At the ML-r2SCAN meta-GGA level, the (10-11) surface of GaNTi₂ in R32 shows a work function of 3.83 eV. According to ML-r2SCAN meta-GGA, SnTa₆Ti₅ in P-6 has a bulk modulus of 151 GPa. According to ML-r2SCAN with HSE06 band edges, Sb replacing Ge (Sb_Ge) in CdCu₂GeSe₄ in I-42m (remark: further charges may be stable) has a transition level above valence band (+1/0) of 0.69 eV. At the ML-r2SCAN+rVV10 level, the CrOCl bilayer (remark: this method failed a lab check) shows a work of separation of 0.238 J/m². At the ML-r2SCAN meta-GGA level, the (11-20) surface of Al₃COs₃Ta₂ in P3m1 shows a surface energy of 2.48 J/m2. At the ML-r2SCAN meta-GGA level, IrRu₂Y₃ in P4/mmm shows a shear modulus of 52 GPa. At the ML-HSE06 hybrid DFT level, the (0 0 1) surface of Al₄GeO₈ in C2/m (from the bulk band edges) shows an ionization energy of 9.33 eV. According to ML-r2SCAN+rVV10, a-W₀.₅₈Li₀.₄₂O₁.₉₅ (remark: a learned potential made the glass) has a Young's modulus of 43.8 GPa.